| crystal | theory | remark | unrelaxed work of separation [J/m2] |
|---|---|---|---|
| Os3Y on amorphous HfSiO4 with 7 O/nm² between them | ML-DFT (r2SCAN) | a learned potential made the glass | 2.09 |
| film of CdLu on HfO2, with 4.5 O/nm² at the interface | ML-DFT (r2SCAN) | a learned potential made the glass | 4.08 |
| film of largely disordered Lu3Nb on Al2O3 | ML-DFT (r2SCAN) | a learned potential made the glass | 4.71 |
| crystalline NbZrC2 on amorphous HfO2 | ML-DFT (r2SCAN) | a learned potential made the glass | 1.71 |